Estimates, from a fitted model

compound | ML-estimated band gap [electron-volts]
Dy2CrO6 is 2.36
YGa6O12 is 4.74
Sr2ZnO2Cu1.7Ag0.3Se2 is 2.14
Hg0.1Cd0.9Te (#225) is 1.08
K3TaSe2S2 is 2.82
LiBi6Pd3O10 is 1.32
dihydrogen selenide (H2Se) is 4.24
Cs9K4La3Os2Br30 is 1.99